Approximate values from a learned model for known or invented materials (not first-principles results)

V3B4(001) [Immm]/silica(101) [P41212] Schottky contact; ML-r2SCAN+rVV10 with HSE06 band edges (remark: this method failed a lab check); electron barrier: 2.70 eV
I4/mmm TiAl3(112) on P63/mmc BN(0001); ML-r2SCAN+rVV10 with HSE06 band edges (remark: this method failed a lab check); electron barrier: 2.68 eV
Ta3B2(110) [P4/mbm]/cadmium sulfide (11-20) [P63mc] Schottky contact; ML-r2SCAN+rVV10 with HSE06 band edges (remark: this method failed a lab check); electron barrier: -0.01 eV
P63/mcm Y5Si3(0001) on Pna21 ZnGeN2(100); ML-r2SCAN+rVV10 with HSE06 band edges (remark: this method failed a lab check); electron barrier: 1.13 eV
CoGa(110) [Pm-3m]/strontium titanate (110) [Pm-3m] Schottky contact; ML-r2SCAN+rVV10 with HSE06 band edges (remark: this method failed a lab check); electron barrier: 0.20 eV
tantalum carbide (100) [Fm-3m]/germanium telluride (100) [Fm-3m] Schottky contact; ML-r2SCAN+rVV10 with HSE06 band edges (remark: this method failed a lab check); electron barrier: 0.17 eV
trivanadium silicide (111) [Pm-3n]/HgCdO2(11-1) [C2/m] Schottky contact; ML-r2SCAN+rVV10 with HSE06 band edges (remark: this method failed a lab check); electron barrier: -0.09 eV
titanium(0001) [P63/mmc]/Cd2GeAs4(001) [Pnma] Schottky contact; ML-r2SCAN+rVV10 with HSE06 band edges (remark: this method failed a lab check); electron barrier: 0.62 eV
cobalt(100) [Fm-3m]/silica(10-10) [P3221] Schottky contact; ML-r2SCAN+rVV10 with HSE06 band edges (remark: this method failed a lab check); electron barrier: 3.72 eV
silver(110) [Fm-3m]/germanium dioxide (01-11) [P3221] Schottky contact; ML-r2SCAN+rVV10 with HSE06 band edges (remark: this method failed a lab check); electron barrier: 1.78 eV
I4/mmm MoSi2(001) on Fd-3m La2Hf2O7(110); ML-r2SCAN+rVV10 with HSE06 band edges (remark: this method failed a lab check); electron barrier: 2.19 eV
MgAu(100) [Pm-3m]/Cu2MgSiSe4(010) [Pmn21] Schottky contact; ML-r2SCAN+rVV10 with HSE06 band edges (remark: this method failed a lab check); electron barrier: 0.80 eV